ML estimates for real and hypothetical materials:

We ran ML-r2SCAN+rVV10 on melt-quenched amorphous Ge₇As₅₈Se₃₁S₄ (at.%) (remark: a learned potential made the glass) and found that its density is 4.4 g/cm³.
We ran ML-r2SCAN+rVV10 on amorphous Si58W42 oxynitride with 13% N (remark: a learned potential made the glass) and found that its density is 4.3 g/cm³.
When amorphous Sn55Ga36Zn9 oxide is calculated with ML-r2SCAN+rVV10 (remark: a learned potential made the glass), the density is 6.2 g/cm³.
When melt-quenched amorphous TiO₂–ZrO₂–La₂O₃ (52.9 mol% TiO₂, 32.2 mol% ZrO₂, 14.9 mol% La₂O₃) is calculated with ML-r2SCAN+rVV10 (remark: a learned potential made the glass), the density is 5.1 g/cm³.
When melt-quenched amorphous Al₀.₅₉Y₀.₂₆Si₀.₁₅O₀.₉₄N₀.₄₂ is calculated with ML-r2SCAN+rVV10 (remark: a learned potential made the glass), the density is 3.7 g/cm³.
When melt-quenched amorphous TiO₂–Lu₂O₃–Ta₂O₅ (63.9 mol% TiO₂, 30.6 mol% Lu₂O₃, 5.4 mol% Ta₂O₅) is calculated with ML-r2SCAN+rVV10 (remark: a learned potential made the glass), the density is 6.9 g/cm³.
When melt-quenched amorphous TiO₂–WO₃–Nb₂O₅ (73.2 mol% TiO₂, 23.7 mol% WO₃, 3.1 mol% Nb₂O₅) is calculated with ML-r2SCAN+rVV10 (remark: a learned potential made the glass), the density is 4.7 g/cm³.
When melt-quenched amorphous In₂O₃–Ga₂O₃–Ta₂O₅–B₂O₃ (39 mol% In₂O₃, 37 mol% Ga₂O₃, 13 mol% Ta₂O₅, 11 mol% B₂O₃) is calculated with ML-r2SCAN+rVV10 (remark: a learned potential made the glass), the density is 6.2 g/cm³.